A fitted model's guesses for possibly hypothetical materials (not calculations).

Calculations on Ga(010) on Y2Si2O7(110) (thortveitite structure) with ML-r²SCAN+rVV10 with HSE06 band edges yield a Schottky barrier height for electrons of 2.38 eV.
With ML-r²SCAN+rVV10 with HSE06 band edges, we obtain for Cd(0001) on CaZrO3(001) (orthorhombic perovskite structure) a Schottky barrier height for electrons of 1.79 eV.
With ML-r²SCAN+rVV10 with HSE06 band edges, we obtain for Fe (110) in contact with Mg2SiO4 (100) (olivine structure) a Schottky barrier height for electrons of 3.05 eV.
With ML-r²SCAN+rVV10 with HSE06 band edges, we obtain for Al3Sc(111) on Al2O3(100) (β-gallia structure) a Schottky barrier height for electrons of 2.57 eV.
Calculations on Na (110) in contact with SrMoO4 (112) (scheelite structure) with ML-r²SCAN+rVV10 with HSE06 band edges yield a Schottky barrier height for electrons of 0.35 eV.
With ML-r²SCAN+rVV10 with HSE06 band edges, we obtain for Ru (0001) in contact with AlF3 (01−12) (rhombohedral trifluoride structure) a Schottky barrier height for electrons of 2.34 eV.
With ML-r²SCAN+rVV10 with HSE06 band edges, we obtain for Pt(001) on Y2O3(110) (bixbyite structure) a Schottky barrier height for electrons of 2.96 eV.
Calculations on Co (0001) in contact with SrF2 (110) (fluorite structure) with ML-r²SCAN+rVV10 with HSE06 band edges yield a Schottky barrier height for electrons of 3.85 eV.
With ML-r²SCAN+rVV10 with HSE06 band edges, we obtain for CuPd (110) in contact with CdF2 (110) (fluorite structure) a Schottky barrier height for electrons of 1.09 eV.
Calculations on Tl(0001) on Al-ended LiAlO2(101) (γ-LiAlO2 structure) with ML-r²SCAN+rVV10 with HSE06 band edges yield a Schottky barrier height for electrons of 2.82 eV.
Calculations on TiAl (101) in contact with Nb2O5 (111) (B-type pentoxide structure) with ML-r²SCAN+rVV10 with HSE06 band edges yield a Schottky barrier height for electrons of 0.26 eV.
Calculations on Ni (111) in contact with Na2O (110) (antifluorite structure) with ML-r²SCAN+rVV10 with HSE06 band edges yield a Schottky barrier height for electrons of 0.84 eV.
Calculations on TiN (001) in contact with B2O3 (01−11) (trigonal boria structure) with ML-r²SCAN+rVV10 with HSE06 band edges yield a Schottky barrier height for electrons of 1.88 eV.
Calculations on Na(110) on ZnTiO3(10−14) (ilmenite structure) with ML-r²SCAN+rVV10 with HSE06 band edges yield a Schottky barrier height for electrons of 0.65 eV.
Calculations on Cu (111) in contact with PbF2 (110) (fluorite structure) with ML-r²SCAN+rVV10 with HSE06 band edges yield a Schottky barrier height for electrons of 2.46 eV.
With ML-r²SCAN+rVV10 with HSE06 band edges, we obtain for Cu (001) in contact with SiO2 (100) (rutile structure) a Schottky barrier height for electrons of 2.26 eV.
With ML-r²SCAN+rVV10 with HSE06 band edges, we obtain for CoAl(110) on Nb2O5(110) (B-type pentoxide structure) a Schottky barrier height for electrons of 0.72 eV.
With ML-r²SCAN+rVV10 with HSE06 band edges, we obtain for Mo (110) in contact with ZrO2 (−111) (baddeleyite structure) a Schottky barrier height for electrons of 1.38 eV.
Calculations on Au(001) on YVO4(110) (zircon structure) with ML-r²SCAN+rVV10 with HSE06 band edges yield a Schottky barrier height for electrons of 0.61 eV.
With ML-r²SCAN+rVV10 with HSE06 band edges, we obtain for Bi(0001) on MgTiO3(0001) (ilmenite structure) a Schottky barrier height for electrons of 2.55 eV.
Calculations on Fe(110) on MgTiO3(10−14) (ilmenite structure) with ML-r²SCAN+rVV10 with HSE06 band edges yield a Schottky barrier height for electrons of 1.04 eV.
With ML-r²SCAN+rVV10 with HSE06 band edges, we obtain for AgMg (110) in contact with TiO2 (101) (rutile structure) a Schottky barrier height for electrons of 0.37 eV.
With ML-r²SCAN+rVV10 with HSE06 band edges, we obtain for Zn (0001) in contact with Ti-terminated PbTiO3 (100) (tetragonal perovskite structure) a Schottky barrier height for electrons of 0.76 eV.
Calculations on Na (110) in contact with ZrO2 (111) (baddeleyite structure) with ML-r²SCAN+rVV10 with HSE06 band edges yield a Schottky barrier height for electrons of 0.44 eV.